Machine-learning estimates, not calculations

ML-r2SCAN+rVV10 predicts that TiN(001) on B-ended Mo2B(001) (CuAl2 structure) (remark: this method has passed no lab check, and failed one on pairs that react) has a work of separation W<sub>sep</sub> of 2.23 J/m2.

ML-r2SCAN+rVV10 predicts that monoclinic Al<sub>2</sub>O<sub>3</sub>(100) grown on tetragonal AlInAs<sub>2</sub>(001) [zincblende (100)] has a work of separation W<sub>sep</sub> of 0.5 J/m2.

ML-r2SCAN+rVV10 gives Na(110) in contact with ZnGa<sub>2</sub>O<sub>4</sub>(001) (remark: this method failed a lab check: a work of adhesion's change between two substrates) a work of separation W<sub>sep</sub> of 1.26 J/m2.

ML-r2SCAN+rVV10 gives B<sub>27</sub>-TiB(210) grown on orthorhombic TaNi<sub>3</sub>(010) a work of separation W<sub>sep</sub> of 5.38 J/m2.

ML-r2SCAN+rVV10 gives cubic LaMg(100) grown on tetragonal TaAs(001) a work of separation W<sub>sep</sub> of 2.9 J/m2.

ML-r2SCAN+rVV10 gives fcc Cu(100) grown on orthorhombic W<sub>2</sub>C(010) a work of separation W<sub>sep</sub> of 3.79 J/m2.

ML-r2SCAN+rVV10 gives KMgH3(100) covered by LiCoO2(10-14) a work of separation W<sub>sep</sub> of 0.84 J/m2.

ML-r2SCAN+rVV10 gives Cmc21 K2S3(100) on Pm-3m CsCl(110) a work of separation W<sub>sep</sub> of 0.31 J/m2.

ML-r2SCAN+rVV10 gives Pm-3m Ca3PN(110) on Cmc21 Ag2GeS3(100) a work of separation W<sub>sep</sub> of 1.11 J/m2.

ML-r2SCAN+rVV10 predicts that Sn(100) in contact with AlN(10−10) (remark: this method failed its lab check) has a work of separation W<sub>sep</sub> of 1.23 J/m2.

ML-r2SCAN+rVV10 predicts that hexagonal Cr<sub>2</sub>AlC(0001) grown on orthorhombic FeB(001) has a work of separation W<sub>sep</sub> of 4.84 J/m2.

ML-r2SCAN+rVV10 gives cubic LaMg(100) grown on cubic CoAl<sub>2</sub>O<sub>4</sub>(100) (remark: this method failed a lab check: work of separation) a work of separation W<sub>sep</sub> of 3.47 J/m2.